Surrogate-model predictions

Pm-3m HfRu(110) on I4/m Ti5Se4(110) by ML-predicted r2SCAN+rVV10 → work of separation W_sep 2 J/m²
Pm-3m SrHg(111) on P63/mmc C(0001) by ML-predicted r2SCAN+rVV10 → work of separation W_sep 0.6 J/m²
MgAg(100) on PtSn2(111) by ML-predicted r2SCAN+rVV10 → work of separation W_sep 1.5 J/m²
AuSn4(010) on cubic TaN(100) by ML-predicted r2SCAN+rVV10 → work of separation W_sep 1.2 J/m²
CuGaSe2(110) on ScPtSb(110) by ML-predicted r2SCAN+rVV10 → work of separation W_sep 1.1 J/m²
Ag(111) on Sn-ended SrSnO3(010) (orthorhombic perovskite structure) by ML-predicted r2SCAN+rVV10 (remark: this method failed a lab check: a work of adhesion's change between two substrates) → work of separation W_sep 1.2 J/m²
HfGe2(001) on TiRu(100) by ML-predicted r2SCAN+rVV10 → work of separation W_sep 4.5 J/m²
TbMg(100) on FePt(001) by ML-predicted r2SCAN+rVV10 → work of separation W_sep 4.1 J/m²
MnIr(110) on ScPdSb(110) by ML-predicted r2SCAN+rVV10 (remark: this method failed a lab check: work of separation) → work of separation W_sep 3.1 J/m²
ZnCO3(10-14) on MgCO3(10-14) by ML-predicted r2SCAN+rVV10 → work of separation W_sep 1.4 J/m²
Ti(0001) on Ti-ended Ti5Si3(0001) (Mn5Si3 structure) by ML-predicted r2SCAN+rVV10 (remark: this method has passed no lab check, and failed one on pairs that react) → work of separation W_sep 4 J/m²
Im-3m Li(100) on P63/mmc NiSb(10-11) by ML-predicted r2SCAN+rVV10 → work of separation W_sep 2 J/m²